Learned estimates of DFT results for real and hypothetical materials:

ML-HSE06 with spin–orbit coupling run on Ge/In₀.₀₆₂₅Al₀.₉₃₇₅As₀.₁₂₅P₀.₈₇₅ interface grown on Si(001) finished: predicted band gap of In₀.₀₆₂₅Al₀.₉₃₇₅As₀.₁₂₅P₀.₈₇₅ = 1.8 eV
ML-r2SCAN+rVV10 run on Hg₃TeCl₇ in P3̄m1, no. 164 finished: Young's modulus E = 19 GPa
ML-r²SCAN run on Ta₂C₃ in R3̄m, no. 166 finished: maximum Drude plasma frequency = 6.0 eV
ML-r2SCAN shifted to the HSE06 gap run on NaCdAlF₆ in Pnma, no. 62 finished: threshold energy for direct absorption of 10 per micrometer = 8.4 eV
ML-r2SCAN+rVV10 shifted to the HSE06 gap run on Cd₂Sn₄PPd₂O₁₆ in P1, no. 1 finished: absorption coefficient at 589 nm from direct transitions = 7 per μm
ML-r²SCAN run on ordered Hf₀.₇₅Ti₀.₂₅C in Pm3̄m, no. 221, neutral missing C atom finished: total magnetic moment change ΔM upon vacancy formation = 0.00 μ_B
ML-r2SCAN+rVV10 with HSE06 band edges run on Fm-3m Co2FeAl(111) on 6H SiC(10-10) (remark: this method failed a lab check) finished: Schottky barrier Φ_p = 1.5 eV
ML-r²SCAN run on SrGa₃Ge in P4/nmm, no. 129 finished: bare conduction-electron plasma energy E_p = 5.2 eV
ML-r2SCAN with spin–orbit coupling run on C26H32F2S2 in P-1 finished: energy separation of the spin-split valence bands = 0.0 meV
ML-r2SCAN shifted to the HSE06 gap run on Ca₂AlAsO₆ in C2/c, no. 15 finished: index of refraction at 589 nm = 1.9
ML-r2SCAN with spin–orbit coupling run on Ca₃Ga₂N₄ in P2₁/c, no. 14 finished: energy separation of the spin-split valence bands = 0.0 meV
ML-r²SCAN run on Y₂Pt₆GaAl in P3̄c1, no. 165 finished: CIELAB lightness L* = 79
ML-r²SCAN run on Mg₅Au₆Sr in Immm, no. 71 finished: absorption cross section per unit volume of a small sphere in water from 400 to 700 nm = 13 μm²/μm³
ML-r2SCAN+U and HSE06 run on MgNiAs₄O₁₂ in C2/c, no. 15 finished: highest infrared intensity among the vibrational modes = 1762 km/mol
ML-r²SCAN run on Ta₇Ti₄Co₆Si₃ in P6₃/mmc, no. 194 finished: vibrational Helmholtz free energy at 1000 K = -340 meV per atom
ML-r²SCAN run on Eu₂MnVCr₂P₄ in I4̄m2, no. 119 finished: absorptive part ε_2 of the complex permittivity for 633 nm light = 13
ML-r2SCAN+rVV10 run on Cd4BeTe5 in I-4 finished: maximum longitudinal phonon frequency at the Gamma point = 419 1/cm
ML-r²SCAN run on Hf₂ZrIr₉ in P4/mmm, no. 123 finished: root mean square (RMS) electron velocity on the Fermi surface = 5.1 ×10⁵ m/s
ML-r²SCAN run on Zn₈RuPd₂ in P4/mmm, no. 123 finished: reflectivity for light of wavelength 633 nm = 59 %
ML-r²SCAN run on Sc2MnAg3 in P-3m1 finished: transverse sound velocity = 2.0 km/s
ML-r²SCAN run on BaSrMgTaO₆ in F4̄3m, no. 216 (remark: probably metallic, and in good metals electrons carry most of the heat) finished: κ_ph,min = 1.2 W/(m·K)
ML-r2SCAN+U run on Sr3NiSiO6 in R-3c, at 300 K finished: LTC along the c-axis = 6 W/(m·K)
ML-r2SCAN+U+rVV10 run on RbMnPuCl6 in P-31c finished: energy of the lowest non-ferromagnetic order relative to the ferromagnetic state = -2 meV per magnetic atom
ML-r2SCAN with HSE06 band edges run on ordered In₀.₅Ga₁.₅O₃ in P1̄, no. 2, interstitial H atom, at the allowed chemical potentials that minimize its formation energy (remark: further charges may be stable) finished: formation energy E_f of the defect with charge 0 for a Fermi level at the top of the valence band = 1.5 eV
ML-r²SCAN run on BaBi₇Ti₆O₂₄ in P1, no. 1 finished: magnetization M = 0.01 Bohr magnetons per atom
ML-r2SCAN+rVV10 with HSE06 band edges run on Cs2In10Sb2PN7 in Pna21, interstitial N, in the growth that favours it most (remark: further charges may be stable) finished: formation energy E_f of the defect with charge +2 for a Fermi level at the top of the valence band = 2.2 eV
ML-r²SCAN run on Co6P2ON in P4/mmm finished: ρλ along the worst axis = 28 ×10⁻¹⁶ Ω m²
ML-r2SCAN+rVV10 run on C₆H₁₀Cl₂N₂ in P1̄, no. 2 finished: splitting between the lowest and second-lowest conduction bands = 0.1 eV
ML-r²SCAN run on Sr₆N₃H₂Br in P3̄m1, no. 164 finished: electron effective mass for density of states calculations = 2.1 mₑ
ML-r²SCAN run on Zr3SiS8 in P-43m finished: K = 78 GPa
ML-r²SCAN run on HfTi₂N in P6₃/mmc, no. 194 finished: absorption cross section per unit volume of a small sphere in water from 400 to 700 nm = 15 μm²/μm³
ML-r2SCAN with spin–orbit coupling run on Sr2Ca4Ru3O3F18 in P-1 finished: electronic band gap at the r2SCAN+SOC level = 0.7 eV